Formula  Space group  Theory  Mean imaginary dielectric constant ε₂ due to interband transitions at wavelengths of 800 to 2500 nm
La4MgSc3Mn4Ga6Si2  Imm2  ML-r2SCAN meta-GGA  33
Ba₂Pt₃Mg  Cm, #8  ML-r2SCAN meta-GGA  24
Dy₅Au₂Bi  I4/mcm, #140  ML-r2SCAN meta-GGA  34
La₂RhIr₂  Amm2, #38  ML-r2SCAN meta-GGA  40